# Values estimated by a neural network (not calculations)

Crystal  Symmetry  Method  Surface energy [J/m2]
(100)-oriented HfY3La3MgO12 surface  P1, #1  ML-r2SCAN  1.23